Estimates, from a fitted model

For each compound: ML-estimated static dielectric constant; ML-estimated formation energy [eV/at.]; ML-estimated thermal conductivity [W/(m K)]; ML-estimated band-gap energy [eV]; ML-estimated highest optical phonon frequency [cm⁻¹]
Cd2Si, 22.8 0.02 7.4 0.51 210
tungsten iodide WI5, 8.5 -0.15 0.95 0.8 220
strontium iridium niobium oxide Sr2IrNbO6, 23.3 -2.65 3.25 2.0 830
Mg6Pb3Se10O29, 12.6 -1.58 1.42 4.4 840
NaAgMo0.9Nb0.1O4, 8.3 -1.72 1.06 3.2 890
sodium vanadium selenide NaV2Se4, 14.6 -0.92 1.12 0.32 310
Li3Ga2P3O12, 8.2 -2.59 3.33 6.6 1200
tin iridium lead oxide Sn0.59Ir0.41PbO3, 47.8 -1.34 2.22 1.0 680